These calculated values have been blurred a little, so none is exact.

The approximate r2SCAN meta-GGA result for the association energy (energy cost of separating the pair) for F_O^{-1} + Y_Al^{0} → (F_O-Y_Al)^{-1} of an yttrium–fluorine defect pair (YAl–FO) in α-aluminum(III) oxide is about 1.36 eV.
In this work, the bulk-to-interface segregation energy ΔE_seg (InP bulk reference) for substitutional C on the As or P site at the In0.5Al0.5As/InP(001) heterointerface (sheet concentration of 1.43×10¹⁴ atoms/cm²) at the approximate r2SCAN meta-GGA level is -0.29 eV.
For a vacancy–carbon defect pair (VAl–CAl) in corundum (aluminum(III) oxide) (remark: v_Al can rearrange into a lower defect), approximate HSE06 hybrid DFT gives the association energy (energy cost of separating the pair) for neutral pair from neutral constituents as about 5.3 eV.
Approximate dielectric-dependent hybrid with spin–orbit coupling | SrZrO3/KNbO3, strained to SrSn0.75Ti0.25O3 (001) (remark: this method failed a lab check: barrier for electrons) | conduction band offset (second layer relative to the first layer) | about -2.6 eV
The approximate HSE06 hybrid DFT association energy (energy cost of separating the pair) for Fermi level at the conduction band minimum for a vacancy–cadmium defect pair (VGa–CdGa) in wurtzite gallium mononitride (remark: Cd_Ga–v_Ga(-4) may not be converged; Cd_Ga–v_Ga can rearrange into a lower defect) is about -1.3 eV.
We report the approximate HSE06 hybrid DFT maximum saddle-point energy of jumps in which the solute moves for N migration by the vacancy mechanism in La2O3 (P-3m1, hexagonal, on O's site, paired with a vacancy of O, charge -1) (remark: At the highest saddle the closed shell isn't the lowest electronic state) as 1.81 eV.
In approximate HSE06 hybrid DFT, the association energy (energy cost of separating the pair) for neutral pair from neutral constituents associated with Ba on Hf's site next to Ca on Hf's site in monoclinic HfO2 (P21/c) (remark: the host may rearrange around Ba_Hf–Ca_Hf(0); the host may rearrange around Ba_Hf(0); the host may rearrange around Ca_Hf(0)) is about 1.8 eV.
Q: What is the approximate r2SCAN meta-GGA migration barrier in all three dimensions for H_i migration in tetragonal zirconium(IV) oxide (singly negative)? A: about 1.45 eV.
The short answer is that the approximate r2SCAN meta-GGA upper limit of the migration energy for three-dimensional diffusion for F_i migration in monoclinic zirconium(IV) oxide (singly positive) (remark: The r2SCAN search in 96 sites also met a path whose top is at only about 1.8 eV; The lowest form's or the saddle's largest moves, in the smaller cell and then in HSE06, add up to over 0.8 Å, so HSE06's value is less sure; At the highest saddle the closed shell isn't the lowest electronic state; If the spin changes on the way, to 2 unpaired electrons, the barrier in r2SCAN could be as low as 1.91 eV) is about 3.65 eV.
Using approximate r2SCAN+rVV10 with HSE06 band edges, we find that the conduction band offset (film relative to the substrate) for a film of MnPS3(001) on cubic ZrO2(111) is -1.4 eV.
